compound, space group, case, method, remark, result
RbBi(CO3)2, R-3, -, ML-r2SCAN shifted to the HSE06 gap, -, index of refraction for c-polarized light (589 nm) 1.7
Bi1 S3 Si1, P3̄1m, "interstitial H atom, growth conditions giving the lowest defect formation energy", ML-r2SCAN+rVV10 with HSE06 band edges, further charges may be stable, ΔE_f(q = -1) with the Fermi energy at the VBM 2.7 eV